Values estimated by a neural network for materials that may not exist (not simulated directly):

According to ML-r²SCAN+rVV10, a-(SiO2)0.66(BaO)0.2(CaO)0.14 (remark: a learned potential made the glass) has a Young's modulus of elasticity of 59 GPa.

At the ML-r2SCAN level, Ni79P21 metallic glass (remark: a learned potential made the glass; the modulus is about 15% above a fully relaxed glass's) shows a Young's modulus of elasticity of 118 GPa.

At the ML-r²SCAN+rVV10 level, a-(SnO2)0.76(GeO2)0.19(ZrO2)0.05 (remark: a learned potential made the glass) shows a Young's modulus of elasticity of 116 GPa.

According to ML-r²SCAN+rVV10, amorphous Zr59Pb26Ti15 oxide (remark: a learned potential made the glass) has a Young's modulus of elasticity of 88 GPa.

According to ML-r2SCAN, amorphous Fe34Co34Al16Zr16 (remark: a learned potential made the glass; the modulus is about 15% above a fully relaxed glass's) has a Young's modulus of elasticity of 130 GPa.

According to ML-r²SCAN+rVV10, a-(HfO2)0.765(Al2O3)0.154(La2O3)0.08 (remark: a learned potential made the glass) has a Young's modulus of elasticity of 136 GPa.

According to ML-r2SCAN, Ca36Mg30Zr24Zn10 metallic glass (remark: a learned potential made the glass; the modulus is about 15% above a fully relaxed glass's) has a Young's modulus of elasticity of 31 GPa.

At the ML-r²SCAN+rVV10 level, a-(SiO2)0.58(ZnO)0.22(BaO)0.2 (remark: a learned potential made the glass) shows a Young's modulus of elasticity of 58 GPa.

According to ML-r²SCAN+rVV10, amorphous Ta89Ni11 oxynitride with 57% N (remark: a learned potential made the glass) has a Young's modulus of elasticity of 144 GPa.

According to ML-r2SCAN, amorphous Co64Bi18Si18 (remark: a learned potential made the glass; the modulus is about 15% above a fully relaxed glass's) has a Young's modulus of elasticity of 97 GPa.

At the ML-r²SCAN+rVV10 level, amorphous Al57Si30B13 oxynitride with 43% N (remark: a learned potential made the glass) shows a Young's modulus of elasticity of 167 GPa.

According to ML-r²SCAN+rVV10, a-(Al2O3)0.352(MgO)0.408(SiO2)0.183(K2O)0.056 (remark: a learned potential made the glass) has a Young's modulus of elasticity of 104 GPa.